Approximate values: calculated results with some random noise added.

Q: What is the approximate r²SCAN upper bound on the migration barrier (in all three dimensions) for interstitial Cl diffusion in germanium(IV) oxide (P42/mnm, rutile, singly positive)? A: about 1.70 eV.
Question: For As for Si in plane 4 (site 4, with 4 Si as neighbours) at a contact of amorphous Ti0.50Si0.50 on Si, sample 15, what is the shift of the electron barrier in approximate HSE06 + spin-orbit coupling? Answer: about -0.9 eV.
The approximate r²SCAN value of the free energy of segregation to grain boundaries for Ge in the Ag matrix (T = 700 K) is about -0.33 eV.
In approximate HSE06, the transition level below conduction band (0/-1) associated with P-site N paired with Ga-site Si in zinc-blende gallium monophosphide (F-43m) is about 0.61 eV.
The approximate PBE0 prediction for the binding energy (positive if they attract) (B_Si(-1) + Ge_Si(0) → B_Si–Ge_Si(-1)) of B on Si's site next to Ge on Si's site in α-quartz SiO2 (P3221) is 0.19 eV.
Going by approximate HSE06, the transition level below conduction band (+1/0) for a substitutional Ge atom paired with a Co interstitial in diamond cubic elemental silicon (Fd-3m) (remark: at or just beyond a band edge in HSE06) should be about -0.2 eV.
The transition level above valence band (-2/-3) for S-site P paired with a S-site vacancy in 2H-moly disulfide (remark: P_S–v_S(-2) has its parts in two layers; P_S–v_S(-3) has its parts in two layers), according to approximate HSE06, is about 1.54 eV.
Modelling La in the Ni matrix (T = 900 K) with approximate r²SCAN, one finds that the segregation energy at the deepest site is about -2.5 eV.
For diffusion of O-site Cl via O vacancies in lithium metatantalate (R3c, rhombohedral, triply positive) (remark: The guest and the vacancy have formal charges of one sign, so they may repel, and be kept together only by the definition), the migration barrier (within the (0 0 1) plane) expected from approximate HSE06 is about 1.29 eV.
Approximate HSE06 puts the metastable transition level below conduction band (+5/+4) for O-site N paired with Hf-site Ti in monoclinic hafnium(IV) oxide (P21/c) (remark: the host may rearrange around N_O–Ti_Hf(+5)) at 4.12 eV.
Approximate r2SCAN+rVV10 with HSE06 band edges hole barrier from the lower sheet into the upper for the 2D heterostructure PtTeS/HfSe2 (remark: this method failed a lab check: barrier for holes): about -0.05 eV.
For the segregation energy (from the interior of Si) of Sb substituting for Ge or Si at the Si0.5Ge0.5/Si(111) heterointerface (0.65×10¹⁴ per cm²) (remark: the alloy is an ordered stand-in), approximate r²SCAN yields 0.04 eV.
Turning to C on Si's site next to Ge on Si's site in α-quartz SiO2 (P3221), the approximate HSE06 metastable transition level below conduction band (0/-1) amounts to 1.0 eV.
The entry for Zr-site Mg paired with Zr-site Nb in m-zirconium(IV) oxide records the approximate PBE0 transition level above valence band (-1/-2) as 4.46 eV.
